Estimates, from a fitted model

For each compound: ML-estimated band gap [eV]; ML-estimated Debye θ [K]; ML-estimated bulk modulus [GPa]
BaNdAgSe3 is 2.1 209 46.7
Ag3AlY6Ge2S16 is 2.4 299 67
Ba4Li3Zn4Si2N9 is 2.7 401 95
Cu8SiO6 is 2.1 263 105
Cu2ZnSn0.66Si0.34S4 is 1.8 322 78
Eu0.97Co0.03S is 1.7 270 59
FeFSe is 1.5 283 54
Sr3InSe4F (I4/mcm) is 2.6 230 46.5
La0.92Nd0.08GaO3 is 4.5 490 170
Ba0.9Ca0.1AuI5O15 is 2.5 205 31.5
CoLi2Te2O6 is 3.3 314 47.0
CoCuSO is 1.0 344 120
Fe3Pr7Se2O13 is 1.5 352 119
BiO0.73Br0.27 is 1.1 171 61
Tm(CuSe)3 is 0.9 236 67
Fe1.8Ba0.2GeO4 (Fd-3m) is 2.2 493 167
Mo0.4W0.6S1.44Se0.56 is 1.9 273 55
NaH2ClO is 6.8 328 22.6
LiCsSeO4 is 5.4 241 23.2
Ti2.3Ge0.7H2O7 is 3.4 580 127
Cs0.8Rb0.2F is 9.6 181 25.9
Ca3Mn1.6Ru0.4O7 is 1.2 520 140
NbTe2F6 (P-1) is 2.0 189 19.5
Li2SiS3 is 4.2 379 39.6